A fitted model's guesses for possibly hypothetical materials

Compound & Method & Remark & Result \\
\hline
K0.5Ag0.5NbO3/KNb0.75Sb0.25O3 heterojunction, strained to AgSbO3 (001) & an ML model of a dielectric-dependent hybrid+SOC & this method failed a lab check & valence band offset of K0.5Ag0.5NbO3 with respect to KNb0.75Sb0.25O3 0.7 eV \\
KTa0.5Sb0.5O3/NaSbO3 on CaZr0.75Ti0.25O3(001) & an ML model of a dielectric-dependent hybrid+SOC & this method failed a lab check & valence band offset of KTa0.5Sb0.5O3 with respect to NaSbO3 0.1 eV \\
PbSnO3/KTa0.25Sb0.75O3 on AgNbO3(001) & an ML model of a dielectric-dependent hybrid+SOC & this method failed a lab check & valence band offset of PbSnO3 with respect to KTa0.25Sb0.75O3 1.1 eV \\
BiScO3/AgNb0.25Sb0.75O3 heterojunction, strained to SrHfO3 (001) & an ML model of a dielectric-dependent hybrid+SOC & this method failed a lab check & valence band offset of BiScO3 with respect to AgNb0.25Sb0.75O3 0.1 eV \\